Estimated by a model fitted to DFT

Q: What does ML-predicted HSE06 give for a complex of strontium in place of one zirconium atom and a nickel interstitial in monoclinic ZrO2?
A: The fixed-charge binding energy (q = +1) is 1.4 eV.

Task: estimate the estimated HSE06 result for an extra H atom between lattice sites with an extra Fe atom between lattice sites as its nearest neighbour in c-BAs.
Answer: fixed-charge binding energy (q = -1) 0.7 eV

Task: estimate the ML-predicted HSE06 result for Zr at a site normally held by Ga in the first coordination shell of one F atom in an interstitial position in crystalline InGaZnO4, with Ga and Zn ordered in rows.
Answer: binding energy for Zr_Ga(+1) + F_i(-1) → Zr_Ga–F_i(0) 0.81 eV

Task: estimate the surrogate HSE06 result for Mo on the In sublattice in the first coordination shell of the O_As substitutional defect in CuAu-I ordered InGaAs2 (space group P-4m2) (an ordered alloy).
Answer: neutral binding energy 0.47 eV

Task: estimate the surrogate HSE06 result for P on the Zn site beside Cl on the O site in wurtzite ZnO (space group P63mc).
Answer: binding energy for E_F pinned at the valence band's top -1.72 eV

Q: What does ML-predicted HSE06 give for W replacing a Hf atom beside C replacing an O atom in polar orthorhombic HfO2?
A: The complex binding energy, C_O(-2) + W_Hf(-6) → C_O–W_Hf(-8) is -1.02 eV.

Q: What does ML-predicted HSE06 give for the Sn_Si-H_i complex in beta-Si3N4 (space group P63/m)?
A: The fixed-charge binding energy (q = -3) is -0.71 eV.

Task: estimate the surrogate HSE06 result for Ca on Zr's site next to Li on Hf's site in HfZrO4 (space group Pc) (an ordered alloy).
Answer: binding energy of the pair in charge state -3 0.45 eV

Q: What does estimated HSE06 give for the nearest-neighbour configuration of Y substituting for Ga and the P vacancy in zinc-blende GaP (space group F-43m)?
A: The equilibrium binding energy at the conduction band's bottom is 1.06 eV.

Q: What does ML-estimated HSE06 give for the Cu_i-F_i pair in α-quartz SiO2?
A: The binding energy (positive if they attract) (between neutral defects) is 5.87 eV.

Task: estimate the ML-HSE06 hybrid DFT result for a pair made of a substitutional Ti impurity at the La site and vanadium at an interstitial site in hexagonal lanthanum sesquioxide.
Answer: binding energy Eb for neutral defects (energy released on pairing) 1.03 eV

Q: What does ML-predicted HSE06 give for the Te_S-Be_i pair in bulk 2H-MoS2?
A: The charge-conserving binding energy for Te_S(0) + Be_i(0) → Te_S–Be_i(0) is 0.09 eV.